cubic TaNbGeC (F-43m) | ML-r2SCAN | phonon-limited resistivity at 300 K: 27 μΩ cm
MnPt4 (I4/m), (101) surface | ML-r2SCAN | surface energy: 2.0 J/m2
Ta4Rh5Ge (P4/mmm) | ML-r2SCAN | energy of formation: -0.5 eV/atom
C26H18Cl6FeN10S2 (P-1) | ML-HSE06 | predicted band gap: 2.2 eV